These calculated values have been blurred a little, so none is exact.

For the valence band step from ZrSSe to SnSe2 of monolayer ZrSSe stacked on monolayer SnSe2 (remark: this method failed a lab check: barrier for holes), approximate r2SCAN+rVV10 with HSE06 band edges yields about 0.00 eV.
Approximate r2SCAN+rVV10 with HSE06 band edges | monolayer LaOCl stacked on monolayer MoSi2N4 (remark: this method failed a lab check: barrier for holes) | valence band step from LaOCl to MoSi2N4 | about 2.4 eV
For the valence band step from PbO to BN for monolayer PbO stacked on monolayer BN (remark: this method failed a lab check: barrier for holes), the approximate r2SCAN+rVV10 with HSE06 band edges value is -1.23 eV.
Evaluating the valence band step from PbO to LaOBr for monolayer PbO stacked on monolayer LaOBr (remark: this method failed a lab check: barrier for holes) with approximate r2SCAN+rVV10 with HSE06 band edges gives about -2.6 eV.
Next is monolayer GaS stacked on monolayer SiH (remark: this method failed a lab check: barrier for holes), where approximate r2SCAN+rVV10 with HSE06 band edges puts the valence band step from GaS to SiH at 1.58 eV.
For the valence band step from MoSTe to HfSeS of monolayer MoSTe stacked on monolayer HfSeS (remark: unreliable, as it has next to no gap; this method failed a lab check: barrier for holes), approximate r2SCAN+rVV10 with HSE06 band edges yields -0.82 eV.
Result for monolayer ZrS2 stacked on monolayer ZrSeS (remark: this method failed a lab check: barrier for holes), approximate r2SCAN+rVV10 with HSE06 band edges level, valence band step from ZrS2 to ZrSeS: 1.01 eV.
For monolayer LaOCl stacked on monolayer MoS2 (remark: this method failed a lab check: barrier for holes), we find the approximate r2SCAN+rVV10 with HSE06 band edges valence band step from LaOCl to MoS2 to be 1.81 eV.
According to approximate r2SCAN+rVV10 with HSE06 band edges, the valence band step from WSSe to MoTeS for monolayer WSSe stacked on monolayer MoTeS (remark: this method failed a lab check: barrier for holes) equals -1.08 eV.
The valence band step from antimonene to SnS obtained with approximate r2SCAN+rVV10 with HSE06 band edges for antimonene on SnS (remark: this method failed a lab check: barrier for holes) is -0.2 eV.
For the valence band step from Mo0.5W0.5S2 to WS2 of monolayer MoxW1−xS2 (x = 0.5) stacked on monolayer WS2 (remark: this method failed a lab check: barrier for holes), approximate r2SCAN+rVV10 with HSE06 band edges yields 0.47 eV.
In the case of monolayer PtS2 stacked on monolayer WS2 (remark: this method failed a lab check: barrier for holes), the valence band step from PtS2 to WS2 from approximate r2SCAN+rVV10 with HSE06 band edges is about 1.42 eV.
For a system consisting of monolayer Sb2Te2Se stacked on monolayer SiH (remark: this method failed a lab check: barrier for holes), the approximate r2SCAN+rVV10 with HSE06 band edges valence band step from Sb2Te2Se to SiH is about -0.72 eV.
The predicted valence band step from SiH to WSe2 for monolayer SiH stacked on monolayer WSe2 (remark: this method failed a lab check: barrier for holes), using approximate r2SCAN+rVV10 with HSE06 band edges, is about 0.17 eV.
